Source of all values: a machine-learned model estimating the named method's output, not calculations or measurements. Some random noise has been added.

Checked the ML-HSE06 pairing energy (isolated neutral defects minus neutral pair, positive if bound) for a defect pair in anatase TiO2 with a vacancy left by a missing O atom next to an extra N atom between lattice sites and got about 4.7 eV.
The ML-HSE06 result for the binding energy (neutral pair relative to its separate neutral parts, positive if bound) of substitutional Au on the Ge site as a nearest neighbour of the V_Ge defect in GeO2 (P3121) is about 3.4 eV.
With the ML-HSE06 functional, the defect-pair binding energy (all species neutral, positive for attraction) for the 1NN complex of S substituting for O with the H_i defect in wurtzite BeO works out to -0.3 eV.
[ML-HSE06] The neutral-pair binding energy (positive when the pair is more stable than its separate neutral parts) for the 1NN complex of the Au_i defect with substitutional Au on the In site in InGaAs2 is 1.1 eV.
With exchange and correlation described by ML-r2SCAN, the impurity-modified work of separation for NiAl(110) on Sc-ended ScB2(11-21) (aluminium diboride structure) with 4.8 C atoms per square nanometre trapped beneath the film (remark: not checked against measurements) is 1.9 J/m2.
For the segregation energy (minimum dopant energy over interface sites minus its energy within the semiconductor) for Sn substituting for Si placed at the NiGe-on-Si(001) interface (remark: an idealized interface), the ML-r2SCAN value is -0.5 eV.
The short answer is that the ML-HSE06 pairwise binding energy for Sn on the Ga sublattice as a nearest neighbour of Mo at a site normally held by Ga in Ga2O3 (C2/m) (remark: all defects neutral) is 0.35 eV.
For the Nb_i defect at the buried interface of La2Ni3-covered Si(001) (remark: an idealized interface), ML-r2SCAN gives the dopant segregation energy as about -1.7 eV.
ML-HSE06 | a complex of one vacancy and four Ga on adjoining lattice sites in germanium after capturing the Ag interstitial | incremental binding energy (separate cluster and interstitial minus the combined complex, all neutral) | 3.48 eV
